Rough figures, taken from calculations and perturbed at random

{"formula": "orthorhombic YF3", "case": "interstitial Ni atom, q = 0", "xc": "approximate r2SCAN", "diffusion barrier (along [0 1 0]) [eV]": 0.52}
{"formula": "BN", "sg": "P63/mmc", "case": "interstitial Br atom [-1], hexagonal", "xc": "approximate r2SCAN", "kinetic barrier to long-range diffusion (within the (0 0 1) plane) [eV]": 0.22}